Estimates, from a fitted model

For each compound: ML-estimated enthalpy of formation from the elements [eV/atom]; ML-estimated total thermal conductivity [W/(cm K)]; ML-estimated bulk modulus [GPa]; ML-estimated indentation hardness [GPa]; ML-estimated melting point [K]
Cd2Te3Hg -0.38, 0.0110, 40.1, 0.58, 1100
Rb7VS4Se2 -1.29, 0.0063, 17.2, 0.9, 980
monoclinic Ca5CrO8 (calcium chromium oxide) (P21/c) -2.94, 0.0282, 100, 6.0, 1800
HAuSe4O14 -0.62, 0.0244, 21.5, 2.8, 520
NiPb -0.04, 0.388, 96, 2.6, 1100
Cs6Ge2O7 (P21) -1.94, 0.0080, 31.2, 2.0, 1100
Ta3Cl (tantalum chloride) -0.47, 0.057, 149, 5.9, 2100
Rb2O5 (P212121) -0.82, 0.0094, 17.2, 1.1, 610